# Neural-network predictions for known or invented materials

[ML-r²SCAN+rVV10 and r²SCAN] Rb7Nd14Cu7S29 (space group #189): largest electromechanical coupling k_t² = 0.3 %
[ML-DFT-r2SCAN] SnGe2Si (space group #122): largest electromechanical coupling k_t² = 0.0 %
[ML-r²SCAN+rVV10 and r²SCAN] CaMg7Zn24S28O4 (space group #5): largest electromechanical coupling k_t² = 1.0 %
[ML-DFT-r2SCAN] Ba2Ga2GeO7 (space group #4): largest electromechanical coupling k_t² = 0.2 %
[ML-DFT-r2SCAN] MgZn3Te4 (space group #215): largest electromechanical coupling k_t² = 0.0 %
[ML-r²SCAN+rVV10 and r²SCAN] BiPTeSe2 (space group #160): largest electromechanical coupling k_t² = 4.7 %
[ML-DFT-r2SCAN] TbBO3 (space group #33): largest electromechanical coupling k_t² = 0.9 %
[ML-r²SCAN+rVV10 and r²SCAN] Ba2Se3Te (space group #1): largest electromechanical coupling k_t² = 0.4 %
[ML-r²SCAN+rVV10 and r²SCAN] KGdSiSe4 (space group #4): largest electromechanical coupling k_t² = 2.3 %
[ML-r²SCAN+rVV10 and r²SCAN] CuGaTeSe (space group #24): largest electromechanical coupling k_t² = 0.0 %
[ML-r²SCAN+rVV10 and r²SCAN] KGaTeS (space group #24): largest electromechanical coupling k_t² = 1.0 %
[ML-DFT-r2SCAN] AlZrTaO6 (space group #102): largest electromechanical coupling k_t² = 0.3 %
[ML-r²SCAN+rVV10 and r²SCAN] Mg3BeZn3CdSe8 (space group #215): largest electromechanical coupling k_t² = 0.3 %
[ML-DFT-r2SCAN] AlIO3 (space group #160): largest electromechanical coupling k_t² = 25.4 %
[ML-DFT-r2SCAN] YHfTaO6 (space group #102): largest electromechanical coupling k_t² = 0.0 %
[ML-r²SCAN+U and HSE06] Nd3BiTe6 (space group #36): largest electromechanical coupling k_t² = 0.7 %
[ML-r²SCAN and HSE06] Ti2Tl3Sn4B6O24 (space group #122): largest electromechanical coupling k_t² = 0.1 %
[ML-r²SCAN+U and HSE06] Hf2CuFeO6 (space group R3): largest electromechanical coupling k_t² = 5.1 %
[ML-DFT-r2SCAN] Ga2In2TeS3 (space group #5): largest electromechanical coupling k_t² = 1.4 %
[ML-DFT-r2SCAN] Sr2Ta2O7 (space group #36): largest electromechanical coupling k_t² = 4.6 %
[ML-DFT-r2SCAN] NiIn2TiO6 (space group R3): largest electromechanical coupling k_t² = 11.1 %
[ML-r²SCAN+U and HSE06] Rb2Pb4Mn2Si4O15 (space group Imm2): largest electromechanical coupling k_t² = 2.1 %
[ML-r²SCAN+rVV10 and r²SCAN] AgIn5Se4Te4 (space group #111): largest electromechanical coupling k_t² = 0.7 %
[ML-r²SCAN+rVV10 and r²SCAN] CaC2S4 (space group #1): largest electromechanical coupling k_t² = 2.2 %